BS2 (P2_1/c), phosphorus substitutional on sulfur, in the growth that favours it most by ML-r2SCAN+rVV10 with HSE06 band edges (remark: further charges may be stable) -> midgap formation energy 1.3 eV
KIrPdSiGe (Imm2), (001) surface by an ML model of the study of adsorption in HSE06 (starting from r2SCAN's structures) -> HSE06 ΔE_ads(C) 4.5 eV
amorphous Si53In24Hf23 oxide by ML-r2SCAN+rVV10 (remark: a learned potential made the glass) -> Young's modulus (Y) 86 GPa
MgCu2Ge2Au2N (P21) by ML-r2SCAN+rVV10 -> estimated E_gap 0.0 eV